Machine-learning estimates, not calculations

Within ML-estimated r2SCAN meta-GGA, Mo migration by the vacancy mechanism in SiC (F-43m) (3C, on C's site, paired with a vacancy of C, charge -2) is found to have a migration barrier of 4.64 eV.
Diffusion of B-site Hf via B vacancies in zinc blende boron arsenide (doubly positive) was studied in ML-predicted r2SCAN meta-GGA, where its migration barrier equals 4.06 eV.
Interstitial Se (Seᵢ) diffusion in diamond-cubic carbon (doubly positive) was studied in estimated HSE06 hybrid DFT, where its migration barrier equals 4.81 eV.
Interstitial C (Cᵢ) diffusion in θ-alumina (net charge +4) was studied in ML-estimated r2SCAN meta-GGA, where its migration barrier equals 1.77 eV.